These calculated values have been blurred a little, so none is exact.

For Si0.5Ge0.5 on (001) Si with Se substitution for either Ge or Si at the interface (1.69×10¹⁴ atoms/cm²) (remark: the alloy is an ordered stand-in), the energy relative to the main interface site (in place of Ge, in the interior of Si0.5Ge0.5) at the approximate HSE06 level of theory is about 0.1 eV.
For vacancy-assisted diffusion of substitutional O on S sites in hexagonal molybdenum disulphide (P6_3/mmc, bulk 2H, neutral charge state) (remark: At the highest saddle the closed shell isn't the lowest electronic state; If the spin changes on the way, to 2 unpaired electrons, the barrier in r2SCAN could be as low as 2.74 eV; If the spin changes on the way, to 2 unpaired electrons, the barrier in HSE06 could be as low as 2.54 eV), the upper bound on the migration barrier (in all three dimensions) at the approximate r²SCAN level of theory is about 5.50 eV.
This section concerns C2/m Ga2O3(100) on P42/mnm SnO2(101), whose valence offset (film less substrate) in approximate r2SCAN+rVV10 with HSE06 band edges is 0.10 eV.
Estimated migration barrier (in all three dimensions) for Ag_i diffusion in cubic carbon (Fd-3m, diamond-cubic, neutral charge state, unpaired electrons: 3) (remark: If the spin changes on the way, to 1 unpaired electrons, the barrier in r2SCAN could be as low as 4.51 eV; If the spin changes on the way, to 1 unpaired electrons, the barrier in HSE06 could be as low as 4.36 eV) (approximate r²SCAN): about 5.8 eV.
The approximate r2SCAN (Ansatz, on a learned potential's structure, coarse mesh) number for the segregation energy per defect of a (10-13) grain boundary in ruthenium with carbon occupying interstitial position 1 is about -1.15 eV.
The approximate r²SCAN functional places the unrelaxed work of separation for Ta3Cr on amorphous ZrO2 (remark: a learned potential made the glass) at about 2.76 J/m².
In this work, the transition level above valence band (-1/-2) for a Mg–Al defect pair (Mg_Si–Al_Si) in 4H-silicon carbide at the approximate r²SCAN level is about 0.73 eV.
We consider As- or P-site N at the In0.5Ga0.5P-on-GaAs(001) interface (1.56×10¹⁴ atoms/cm²), for which the approximate r²SCAN energy relative to the main interface site (in place of As, in the first atomic layer of GaAs) is about 0.1 eV.
Q: What is the approximate HSE06 transition level above valence band (-1/-2) for a vacancy–W defect pair (V_Mo–W_Mo) in 2H-molybdenum disulphide? A: about 1.22 eV.
The approximate r2SCAN+rVV10 with HSE06 band edges value of the conduction offset (film less substrate) for kesterite-type Cu2ZnGeTe4(001) on top of tetragonal LaCuOSe(100) is about -1.7 eV.
Result for a cubic MgAu(110) contact to cubic PbS(100) (remark: this method failed a lab check: a barrier's change between two metals on one substrate), approximate r2SCAN+rVV10 with HSE06 band edges level, electron barrier: 0.0 eV.
Based on approximate HSE06, the binding energy (positive if they attract) (C_O(+2) + Ta_Hf(+1) → C_O–Ta_Hf(+3)) for a Ta–C defect pair (Ta_Hf–C_O) in ferroelectric orthorhombic hafnia is estimated at 0.6 eV.
Density functional theory with approximate HSE06 puts the segregation energy (from the interior of Si) for P replacing Ge or Si at the interface between Ge and the Si(111) substrate (1.95×10¹⁴ atoms/cm²) at about 0.0 eV.
Within the approximate HSE06 with spin–orbit coupling approximation, the electron barrier from the first layer into the second for the ZnSe/ZnSTe (Te content 31.25%) interface, (001) orientation, at the in-plane lattice constant of GaAs takes the value 0.10 eV.
As for Ru_i diffusion in cubic YAG (Ia-3d, garnet, 1+ charge state, unpaired electrons: 1), the migration barrier (along [1 1 1]) with approximate HSE06 comes out at about 1.03 eV.
For the metastable transition level below conduction band (+1/0) for a vacancy–Hf defect pair (V_Ga–Hf_In) in monoclinic IGZO (P2/m, ordered alloy structure) (remark: the host may rearrange around Hf_In–v_Ga(+1); Hf_In–v_Ga can rearrange into a lower defect), the approximate HSE06 value is about 2.17 eV.
